Surrogate-model predictions (not simulated directly):

According to ML-r2SCAN with HSE06 band edges, P at the C position in boron carbide (R3̄m) (remark: further charges may be stable) has a transition level above valence band (+1/0) of 1.60 eV.
At the ML-DD-RSH-CAM level, Eu on Sr's site in SrNiO2 (Cmcm) (remark: further charges may be stable) shows a transition level above valence band (+1/0) of 1.97 eV.
According to ML-HSE, Ta at the Mo position in K2 Mo1 O7 S1 (R3̄m) (remark: further charges may be stable) has a transition level above valence band (+1/0) of 1.47 eV.
According to ML-r2SCAN+rVV10 with HSE06 band edges, interstitial H in aluminum selenide (Fddd) (remark: further charges may be stable) has a transition level above valence band (+1/0) of 1.40 eV.